ML estimates for known or invented materials:

With ML-r2SCAN with hybrid band edges, we obtain for InGaSb2 with an a-Sc0.9Er0.1O1.5 overlayer (remark: a learned potential made the glass; this method failed a lab check; 4f levels left out) a conduction-band offset ΔEc (insulator minus the semiconductor) of 2.90 eV. With ML-r2SCAN with hybrid band edges, we obtain for Ga2AsSb with an a-PrN overlayer (remark: a learned potential made the glass; this method failed a lab check; 4f levels left out) a conduction-band offset ΔEc (insulator minus the semiconductor) of 0.68 eV. Calculations on amorphous Ti0.5Zr0.5O1.45N0.36 on monolayer MoS2 with ML-r2SCAN with hybrid band edges (remark: a learned potential made the glass; this method failed a lab check) yield a conduction-band offset ΔEc (insulator minus the semiconductor) of 0.83 eV. Calculations on GaN with an a-In0.5Sr0.5O0.91N0.23 overlayer with ML-r2SCAN with hybrid band edges (remark: a learned potential made the glass; this method failed a lab check) yield a conduction-band offset ΔEc (insulator minus the semiconductor) of -0.53 eV. Calculations on GaN with an a-LaO1.29N0.14 overlayer with ML-r2SCAN with hybrid band edges (remark: a learned potential made the glass; this method failed a lab check) yield a conduction-band offset ΔEc (insulator minus the semiconductor) of 1.16 eV. Calculations on GaN with an a-Si0.7Th0.3O2 overlayer with ML-r2SCAN with hybrid band edges (remark: a learned potential made the glass; this method failed a lab check) yield a conduction-band offset ΔEc (insulator minus the semiconductor) of 3.41 eV. With ML-r2SCAN with hybrid band edges, we obtain for 1L-WSe2 with an a-HfO2 overlayer (remark: a learned potential made the glass; this method failed a lab check) a conduction-band offset ΔEc (insulator minus the semiconductor) of 1.53 eV. With ML-r2SCAN with hybrid band edges, we obtain for 1L-WSe2 with an a-Y0.9Ba0.1O1.45 overlayer (remark: a learned potential made the glass; this method failed a lab check) a conduction-band offset ΔEc (insulator minus the semiconductor) of 2.76 eV.